Estimated by a model fitted to DFT

Calculations on Ca on Mo's site next to Ta on Mo's site in 2H-MoS2 (P63/mmc) with ML-HSE06 (remark: shallow levels aren't counted) yield a transition level ε(−3/−2) measured from the VBM of 1.16 eV.
Calculations on migration of the ruthenium interstitial in 4H-carborundum (q = +1) with ML-predicted r2SCAN yield a migration barrier of 2.29 eV.
Calculations on the P_C–K_i pair in cubic diamond (carbon) with estimated HSE06 yield a pairing energy (Fermi level at the conduction band minimum, positive if bound) of 1.41 eV.
Calculations on the Cd_Al–Re_Al pair in wurtzite aluminium nitride (P63mc, No. 186) with ML-predicted HSE06 yield a pairing energy (Cd_Al (q = -1) + Re_Al (q = +2) -> (Cd_Al–Re_Al) (q = +1), positive if bound) of 1.13 eV.
Calculations on migration of the fluorine interstitial in rutile titania (q = -1) with ML-predicted r2SCAN yield a migration barrier of 0.5 eV.
Calculations on the Fe_Zr–La_Zr pair in monoclinic zirconium oxide with ML-estimated HSE06 yield a pairing energy (Fe_Zr (q = +1) + La_Zr (q = -1) -> (Fe_Zr–La_Zr) (q = 0), positive if bound) of 0.74 eV.
With ML-estimated HSE06, we obtain for the Vac_O–Li_i pair in monoclinic hafnium dioxide a pairing energy (Fermi level at the host's own trapped hole's level, positive if bound) of -0.17 eV.
With ML-estimated HSE06, we obtain for the Mn_B–Vac_B pair in boron nitride (BN) (F-43m, No. 216) a pairing energy (Fermi level in the middle of the gap, positive if bound) of 2.52 eV.
Calculations on the B_In–F_O pair in bixbyite indium sesquioxide with surrogate HSE06 yield a pairing energy (B_In (q = 0) + F_O (q = +1) -> (B_In–F_O) (q = +1), positive if bound) of 0.62 eV.
With ML-HSE06, we obtain for the Nb_Al–Si_Al pair in cubic aluminium arsenide (remark: shallow levels aren't counted) a transition level ε(0/+1) measured down from the CBM of 0.28 eV.
With ML-predicted HSE06, we obtain for the S_Si–Cu_i pair in diamond cubic elemental silicon (remark: shallow levels aren't counted) a transition level ε(0/+1) measured down from the CBM of 0.31 eV.
With ML-HSE06, we obtain for the Br_O–Sb_Al pair in theta-aluminium oxide (C2/m, No. 12) (remark: shallow levels aren't counted) a transition level ε(−1/+1) measured from the VBM of 5.46 eV.
With estimated r2SCAN, we obtain for migration of the carbon interstitial in orthorhombic disilicon dinitride oxide (q = 0) a migration barrier of 1.95 eV.
With ML-HSE06, we obtain for the Fe_Ga–F_i pair in monoclinic gallia a pairing energy (neutral defects, positive if bound) of 0.28 eV.
With ML-predicted HSE06, we obtain for S on P's site next to interstitial F in zinc-blende InP (F-43m) a pairing energy (S_P (q = +1) + F_i (q = -1) -> (S_P–F_i) (q = 0), positive if bound) of 0.49 eV.
Calculations on Si on Ge's site next to Ta on Ge's site in alpha-quartz GeO2 (P3121) with ML-estimated HSE06 yield a pairing energy (neutral defects, positive if bound) of 0.11 eV.
With estimated HSE06, we obtain for a pair made of a boron dopant on a zinc site and the chromium interstitial in monoclinic indium gallium zinc oxide (InGaZnO4) (P2/m) (ordered alloy) a pairing energy (neutral defects, positive if bound) of 0.88 eV.
With ML-predicted HSE06, we obtain for the Cu_Sn–Cu_i pair in tetragonal rutile stannic oxide (remark: shallow levels aren't counted) a transition level ε(0/+1) measured from the VBM of 1.06 eV.
With ML-predicted r2SCAN, we obtain for vacancy-assisted diffusion of substitutional palladium on zirconium sites in rock-salt zirconium mononitride a migration barrier of 3.22 eV.
With surrogate HSE06, we obtain for a vacancy of Zn next to interstitial K in wurtzite ZnO (P63mc) a pairing energy (neutral defects, positive if bound) of 3.63 eV.
Calculations on the P_Ga–Vac_N pair in wurtzite gallium(III) nitride (P63mc, No. 186) with estimated HSE06 (remark: shallow levels aren't counted) yield a transition level ε(+2/+3) measured from the VBM of 1.53 eV.
Calculations on the Al_B–Ti_B pair in cubic boron monoarsenide with estimated HSE06 (remark: shallow levels aren't counted) yield a transition level ε(0/+1) measured down from the CBM of 0.77 eV.
Calculations on the Na_Ga–Cr_i pair in zinc-blende gallium(III) arsenide with ML-HSE06 (remark: shallow levels aren't counted) yield a transition level ε(−1/0) measured from the VBM of 0.77 eV.
Calculations on the N_O–Na_Ce pair in cubic cerium(IV) oxide with ML-predicted HSE06 (remark: shallow levels aren't counted) yield a transition level ε(−1/0) measured from the VBM of 2.28 eV.